Estimated by a model fitted to DFT

wurtzite ZnO, nearest-neighbor pair of a Hf atom occupying a Zn site and Cl replacing an O atom by ML-estimated HSE06 → binding energy at E_F = mid-gap -1.31 eV
θ-Al2O3, Hf at a site normally held by Al directly beside a single K interstitial by estimated HSE06 → association energy for Hf_Al(-1) + K_i(+1) + e⁻ → Hf_Al–K_i(-1) 1.15 eV